# Predictions of a model fitted to DFT for real and hypothetical materials (not first-principles results)

[ML-HSE06] LaGa(PO4)2 (space group P-3): electronic permittivity = 3.0
[ML-r²SCAN+rVV10 with HSE06 band edges] Ti2CCl2 contact to 1L SnS2 (remark: this method failed a lab check): electron barrier = 0.3 eV
[ML-r²SCAN+rVV10] (010) Cs2SrO2 surface (space group Ibam): ionization potential = 2.2 eV
[ML-GW (G₀W₀@r²SCAN)] KCa2F5 (space group Cmcm): predicted band gap = 10.9 eV
[ML-HSE06 with spin–orbit coupling] CdS0.625Te0.375/InP on InP(001) (remark: this method failed a lab check): hole barrier from the first layer into the second = 0.1 eV
[ML-r²SCAN] (001) YFe2P2 surface (space group I4/mmm): work function = 2.5 eV
[ML-HSE06] NaAlS2 (space group R-3m): electronic permittivity = 4.6
[ML-r²SCAN] amorphous La59Ta23Si18 oxide (remark: a learned potential made the glass): static dielectric constant = 20